Approximate values from a learned model.

formula  symmetry  case  theory  remark  result
Ge₂SbSe₃  P2₁/m  -  ML-r2SCAN+rVV10  -  predicted energy gap 0.0 eV
I4/mcm Co2B(101) on Fm-3m Pt(110), fit 3  -  -  ML-r2SCAN+rVV10  this method failed a lab check  W_sep 4.9 J m⁻²
CePd₂Bi₃  Cmcm  -  ML-DFT-r2SCAN  -  plasma frequency ω_p 3.1 eV
Ca₄CuAg₃F₁₆  R3̄  -  ML-DFT-r2SCAN  -  bulk modulus B_0 78 GPa
Ca₂Zn₂Co₂Si₃Ag  P4̄m2  -  ML-DFT-r2SCAN  -  plasma frequency ω_p 3.6 eV
Sr₂Sb₂S₅  P2₁/c  -  ML-DFT-r2SCAN  -  r2SCAN electronic dielectric constant 6.5
Sr₇CdO₈  Fm3̄m  temp. 300 K  ML-DFT-r2SCAN  -  κ_L (isotopically pure) 4 W/m-K
film of ScPd₃(100) on silver bromide (110), coincidence cell 2  -  -  ML-r2SCAN+rVV10  this method failed a lab check  W_sep 1.8 J m⁻²
Al  P6₃/mmc  Au in dilute solid solution  ML-DFT-r2SCAN  -  E_sol relative to the pure solute element -0.4 eV
IrO2 on Ge(001)  -  -  ML-r2SCAN with HSE06 band edges  this method failed a lab check  n-type SBH 0.5 eV
In₂TaO₅  Ima2  O vacancy hopping, ion charge: -2, path: the easiest  ML-r2SCAN on a learned potential's paths  -  E_mig 0.7 eV
C10H19NO  P21  -  ML-DFT-HSE06  -  predicted energy gap 6.2 eV
Mo2Sr2InAl  P-6m2  -  ML-DFT-r2SCAN  -  bulk modulus B_0 53 GPa
amorphous Fe62B33Ta5  -  -  ML-DFT-r2SCAN  a learned potential made the glass  material density 8.0 g/cc
Ge₄BN₂(023) surface  Cmcm  -  ML-DFT-r2SCAN  -  work function φ 4.8 eV
ZrPb₂  Cmcm  pair of Pb_Zr and Zr_Pb antisite defects, charge: 0  ML-DFT-r2SCAN  -  swap energy ΔE_swap for two nearby atoms 1.9 eV